crystal  space group  functional  Debye temperature (Θ$_{D}$) [K]
TmCoMn intermetallic  P4$_{2}$/mmc, tetragonal  ML-r2SCAN  272
TaNb7Pd2  P63/mmc  ML-r2SCAN  337
cobalt gallium arsenide Co$_{5}$Ga$_{4}$As$_{2}$  R$\bar{3}$m, rhombohedral  ML-r2SCAN  393
ThV2O6  Cmce  ML-r2SCAN  478
CaMg$_{13}$Mn$_{3}$Al$_{9}$ intermetallic  P2/c, monoclinic  ML-r2SCAN  477
lithium manganese indium telluride LiMnInTe$_{3}$  Cm, monoclinic  ML-r²SCAN+rVV10  164
magnesium manganese iridium oxide Mg$_{2}$MnIrO$_{6}$  R3, rhombohedral  ML-r2SCAN  551
LaVSc  P-62m  ML-r2SCAN  236